Formula, Symmetry, System, Method, Ionization potential [eV]
Sr3Mo2O7, "I4/mmm, #139", "(105) surface plane, from the bulk band edges", ML-r2SCAN+U, 3.6
Y2O2(O2), "P31m, #157", "(21-30) surface plane, from the bulk band edges", ML-HSE06, 5.8
MgAl2B2O7, "Cmcm, #63", "(111) surface plane, from the bulk band edges", ML-r²SCAN, 7.4
GeTa4O12, "I-4, #82", "(100) surface plane, from the bulk band edges", ML-r²SCAN, 8.5
LaCuCaSe3, "P21/m, #11", "(101) surface plane, from the bulk band edges", ML-r²SCAN, 5.3
Ba3Al2O6, "I4/mmm, #139", "(110) surface plane, from the bulk band edges", ML-r2SCAN+U, 4.3
Ba2CeTiO6, "C2/m, #12", "(201) surface plane, from the bulk band edges", ML-HSE06, 6.2
K2VF6, C2/m, "(001) surface, from the bulk band edges", ML-r2SCAN+rVV10, 5.3
Fe2GeO5, "Imm2, #44", "(013) surface plane, from the bulk band edges", ML-r2SCAN+U, 7.2
CaMn(SeO3)2, P21/c, "(011) surface, from the bulk band edges", ML-r2SCAN+U, 5.7
Ga4MoO8, "C2/m, #12", "(001) surface plane, from the bulk band edges", ML-r²SCAN, 6.6
Rb2C3O3N3H, "Cmcm, #63", "(111) surface plane, from the bulk band edges", ML-r²SCAN, 5.8
Ag2MgGeTe4, Pmn21, "(210) surface, from the bulk band edges", ML-HSE06, 5.5
Sr2MgSi2O7, P-421m, "(100) surface, from the bulk band edges", ML-HSE06, 8.2
NaLi2BO3, "P21/c, #14", "(001) surface plane, from the bulk band edges", ML-r²SCAN, 4.8
Sr3AlSb3, "P312, #149", "(11-22) surface plane, from the bulk band edges", ML-HSE06, 3.8